These calculated values have been blurred a little, so none is exact

1. alpha-Al2O3 (space group R-3c), Cl_O-Zn_Al complex: approximate HSE06 distance of the +2/+1 level below the conduction band 7.37 eV
2. monoclinic HfO2, Sn_Hf substitutional defect paired with an extra Cu atom between lattice sites at nearest-neighbour distance: approximate HSE06 binding energy with the Fermi level at mid-gap 0.22 eV